Estimated by a model fitted to DFT

trigonal PtSe2(0001) covered by cubic TaIr3(111)
functional: ML-estimated r2SCAN+rVV10
ideal work of separation (W_sep): 1.9 J/m2

tetragonal Ga2AsP(112) [zincblende (110)] covered by ilmenite-type CaSnO3(10-14)
functional: ML-estimated r2SCAN+rVV10
ideal work of separation (W_sep): 1.4 J/m2

I4/mmm TaNi2(112) on I41md NbP(103)
functional: ML-estimated r2SCAN+rVV10
ideal work of separation (W_sep): 3.9 J/m2

monoclinic ZnV2O6(201) covered by cubic Nb3Sn(100)
functional: ML-estimated r2SCAN+rVV10
remark: this method failed a lab check: work of separation
ideal work of separation (W_sep): 2.9 J/m2

palmierite-type Ba3P2O8(0001) covered by cubic Rb2Se(111)
functional: ML-estimated r2SCAN+rVV10
ideal work of separation (W_sep): 0.7 J/m2

cubic TmAu(100) covered by orthorhombic IrSi(011)
functional: ML-estimated r2SCAN+rVV10
ideal work of separation (W_sep): 3.7 J/m2

cubic Rb2SnCl6(110) covered by tetragonal BaTiO3(110)
functional: ML-estimated r2SCAN+rVV10
ideal work of separation (W_sep): 0.4 J/m2

cubic NaCl(110) covered by hexagonal CaIn2P2(10-10)
functional: ML-estimated r2SCAN+rVV10
ideal work of separation (W_sep): 0.3 J/m2

Pnma HfSi(110) on Fd-3m ZrMo2(100)
functional: ML-estimated r2SCAN+rVV10
ideal work of separation (W_sep): 4.2 J/m2

hexagonal GaN(10-10) covered by cubic HoTe(100)
functional: ML-estimated r2SCAN+rVV10
remark: this method failed a lab check: work of separation
ideal work of separation (W_sep): 1.4 J/m2

orthorhombic PtSi(101) covered by fcc Al(100)
functional: ML-estimated r2SCAN+rVV10
ideal work of separation (W_sep): 2.6 J/m2

anti-Ruddlesden–Popper Ca4Bi2O(001) covered by cubic RuSi(100)
functional: ML-estimated r2SCAN+rVV10
ideal work of separation (W_sep): 1.9 J/m2

rock-salt LiF(100) covered by orthorhombic SrZrO3(010)
functional: ML-estimated r2SCAN+rVV10
ideal work of separation (W_sep): 1.1 J/m2

rhombohedral TlBiTe2(0001) covered by hexagonal Co(0001)
functional: ML-estimated r2SCAN+rVV10
remark: this method failed a lab check: work of separation
ideal work of separation (W_sep): 0.6 J/m2

cubic PdCu3(111) covered by fcc Au(111)
functional: ML-estimated r2SCAN+rVV10
ideal work of separation (W_sep): 2.9 J/m2

cubic Cu3Au(110) covered by C49 ZrSi2(021)
functional: ML-estimated r2SCAN+rVV10
ideal work of separation (W_sep): 2.9 J/m2

hexagonal Ti2GaC(0001) covered by cubic SrHg(111)
functional: ML-estimated r2SCAN+rVV10
ideal work of separation (W_sep): 2.3 J/m2

pyrite-type PtAs2(100) covered by cubic Ti2C(110)
functional: ML-estimated r2SCAN+rVV10
remark: this method failed a lab check: work of separation
ideal work of separation (W_sep): 3.9 J/m2

Ce(111) on top of WSi2(101)
functional: ML-estimated r2SCAN+rVV10
remark: this method has passed no lab check, and failed one on pairs that react
separation work: 3.2 J/m2

Zn(0001) on top of B-ended AlB2(0001)
functional: ML-estimated r2SCAN+rVV10
remark: this method has passed no lab check, and failed one on pairs that react
separation work: 1.5 J/m2

rhombohedral AlF3(10-14) covered by bcc Li(110)
functional: ML-estimated r2SCAN+rVV10
remark: this method failed a lab check: work of separation
ideal work of separation (W_sep): 1.3 J/m2

orthorhombic SrSnO3(001) covered by α-Ge3N4(10-10)
functional: ML-estimated r2SCAN+rVV10
ideal work of separation (W_sep): 2 J/m2

trigonal MgI2(01-11) covered by tetragonal Ga2Te5(101)
functional: ML-estimated r2SCAN+rVV10
ideal work of separation (W_sep): 0.2 J/m2

cubic Rb2Te(111) covered by hexagonal InGaO3(0001)
functional: ML-estimated r2SCAN+rVV10
ideal work of separation (W_sep): 0.5 J/m2

Ir(111) on top of WSi2(001)
functional: ML-estimated r2SCAN+rVV10
remark: this method has passed no lab check, and failed one on pairs that react
separation work: 4.7 J/m2

orthorhombic Te2SO7(010) covered by L10 MnPt(101)
functional: ML-estimated r2SCAN+rVV10
remark: this method failed a lab check: work of separation
ideal work of separation (W_sep): 0.6 J/m2

tetragonal CuInSe2(110) covered by rhombohedral Ni3Se2(01-12)
functional: ML-estimated r2SCAN+rVV10
remark: this method failed a lab check: work of separation
ideal work of separation (W_sep): 1 J/m2

tetragonal FeF2(001) covered by monoclinic Ni5Ge3(100)
functional: ML-estimated r2SCAN+rVV10
remark: this method failed a lab check: work of separation
ideal work of separation (W_sep): 1.4 J/m2

MoSi2-type TaNi2(110) covered by cubic LaSn3(111)
functional: ML-estimated r2SCAN+rVV10
ideal work of separation (W_sep): 2.8 J/m2

Ag(111) on top of YB2(10−11)
functional: ML-estimated r2SCAN+rVV10
remark: this method has passed no lab check, and failed one on pairs that react
separation work: 2 J/m2

Fm-3m NaI(100) on P63/mmc MoTe2(0001)
functional: ML-estimated r2SCAN+rVV10
ideal work of separation (W_sep): 0.2 J/m2

ilmenite-type CaSnO3(01-12) covered by trigonal IrGe4(0001)
functional: ML-estimated r2SCAN+rVV10
remark: this method failed a lab check: work of separation
ideal work of separation (W_sep): 1.3 J/m2